These calculated values have been blurred a little, so none is exact

| crystal | symmetry | case | method | remark | result |
|---|---|---|---|---|---|
| quartz-type GeO2 | - | Si in place of one Ge atom paired with an Y atom occupying a Ge site | approximate HSE06 | Si_Ge–Y_Ge can rearrange into a lower defect; Y_Ge can rearrange into a lower defect | binding energy associated with Si_Ge(0) + Y_Ge(-1) → Si_Ge–Y_Ge(-1) 0.24 eV |
| diamond (C) | - | nearest-neighbour configuration of an empty C lattice site and the C vacancy | approximate HSE06 | - | association energy for v_C(-1) + v_C(-1) → v_C–v_C(-2) 2.74 eV |
| rutile TiO2 | P42/mnm | single O vacancy and Al substituting for Ti on neighbouring sites | approximate HSE06 | sensitive to the host's soft mode | binding energy at E_F = mid-gap 0.2 eV |
| wurtzite GaN | - | complex of phosphorus replacing a nitrogen atom and a Sc_Ga substitution | approximate HSE06 | - | defect-pair binding energy for P_N(0) + Sc_Ga(0) → P_N–Sc_Ga(0) -0.62 eV |
| monoclinic ZrO2 | P21/c | C_O-N_O pair | approximate HSE06 | a level of C_O–N_O may be missing | binding energy evaluated at mid-gap 3.35 eV |
| zinc-blende GaAs | F-43m | B on Ga's site next to N on As's site | approximate HSE06 | - | binding energy (positive if they attract) (Fermi level at the valence band's top) -0.49 eV |
| silicon | - | extra Li atom between lattice sites as a nearest neighbour of substitutional Al on the Si site | approximate HSE06 | - | binding energy with the Fermi level at the valence band's top 0.47 eV |
| bixbyite In2O3 | - | In vacancy paired with the Mg-on-In substitution at nearest-neighbour distance | approximate HSE06 | - | binding energy for Mg_In(-1) + v_In(-2) → Mg_In–v_In(-3) -0.38 eV |
| alpha-SnO | P4/nmm | indium on the tin site paired with a N_O substitution | approximate HSE06 | - | binding energy (Fermi level at the conduction band's bottom) -0.56 eV |
| rhombohedral LaAlO3 | R-3c | nearest-neighbor pair of Mg substituting for Al and Ca replacing a La atom | approximate HSE06 | the host may rearrange around Ca_La–Mg_Al(+2) | charge-conserving binding energy for Ca_La(+1) + Mg_Al(+1) → Ca_La–Mg_Al(+2) 1.11 eV |
| cassiterite (SnO2) | - | substitutional nitrogen on the oxygen sublattice paired with nitrogen replacing an oxygen atom | approximate HSE06 | - | binding energy for all-neutral constituents -0.03 eV |
| β-Si3N4 | - | O at an interstitial site next to an extra O atom between lattice sites | approximate HSE06 | O_i–O_i can rearrange into a lower defect | binding energy of the pair in charge state 0 1.16 eV |
| InGaZnO4 | P2/m | interstitial oxygen paired with interstitial oxygen, an ordered alloy | approximate HSE06 | - | energy released by the reaction O_i(+1) + O_i(+1) → O_i–O_i(+2) -0.49 eV |
| zinc-blende CdTe | - | complex of P at a Te site and a missing Te atom | approximate HSE06 | the host may rearrange around P_Te–v_Te(-1) | binding energy (positive if they attract) (Fermi level at the conduction band's bottom) 0.07 eV |
| monoclinic HfO2 | - | one Ti atom in place of a host Hf atom as a nearest neighbour of the Ca_Hf substitutional defect | approximate HSE06 | - | binding energy (positive if they attract) (Ca_Hf(-2) + Ti_Hf(0) → Ca_Hf–Ti_Hf(-2)) 0.29 eV |
| bixbyite Y2O3 | - | Hf on Y's site next to a vacancy of O | approximate HSE06 | - | binding energy associated with Hf_Y(0) + v_O(0) → Hf_Y–v_O(0) 0.13 eV |